These calculated values have been blurred a little, so none is exact

Formula	Symmetry	Case	Theory	Result
bixbyite In₂O₃	Ia3̄	migration of the Ga_In–V_In pair, q = -3	approximate HSE06 hybrid DFT	migration barrier (in all three dimensions) 1.22 eV
GeO2	P42/mnm	La migration by the vacancy mechanism, rutile, on Ge's site, paired with a vacancy of Ge, charge -5	approximate r2SCAN meta-GGA	migration barrier (along [0 0 1]) 3.11 eV
zinc-blende BN	F4̄3m	diffusion of interstitial Li, q = +1	approximate r2SCAN meta-GGA	migration barrier (in all three dimensions) 1.12 eV